Machine-learned estimates follow: all values approximate what the named method would give, and none is a calculation or measurement. Some random noise has been added.

The pair stabilization energy (energy saved by combining two neutral defects into a neutral complex) obtained with surrogate HSE06 for the nearest-neighbour pair of C on the Si sublattice and the Pt interstitial in SiGe is 0.8 eV.
With exchange and correlation described by surrogate HSE06, the neutral-interstitial binding energy for a monovacancy with two P substituted in its first shell in germanium with a single Cl interstitial attached is 2.9 eV.
The surrogate HSE06 number for the complex binding energy (sum of the two neutral formation energies minus that of the neutral pair) of the first-neighbour pair formed by a single Se atom replacing Ge and the Li interstitial in germanium is about 0.70 eV.
According to surrogate HSE06, the pair binding energy for one Se atom in place of a host Ge atom and a substitutional H atom on neighbouring sites in Ge (remark: all defects neutral) equals 2.30 eV.
[surrogate HSE06] The pair binding energy (neutral charge states, negative if unbound) for an extra Ni atom between lattice sites and interstitial Li side by side in SiGe, ordered as zinc blende (the real alloy is random) is 1.0 eV.
Applied to the Cl interstitial added to a vacancy decorated with one Te on adjacent substitutional sites in silicon (remark: all defects neutral), surrogate HSE06 gives the binding energy of the added interstitial as about 3.8 eV.
Applied to Si (Fd-3m) with interstitial Pt sitting right next to the Pt interstitial, surrogate HSE06 gives the binding energy (neutral pair relative to its separate neutral parts, positive if bound) as 1.2 eV.
The binding energy (separated minus paired, all defects neutral) that surrogate HSE06 assigns to an extra Ag atom between lattice sites in the first coordination shell of the F-on-Si substitution in Si is about 2.89 eV.
With surrogate HSE06, the binding energy (neutral pair relative to its separate neutral parts, positive if bound) for the nearest-neighbour pair of an interstitial Fe atom and the Br-on-Ge substitution in germanium is 2.0 eV.
For silicon with substitutional C on the Si site sitting right next to Mo at an interstitial site, the surrogate HSE06 binding energy (neutral pair relative to its separate neutral parts, positive if bound) is -0.1 eV.
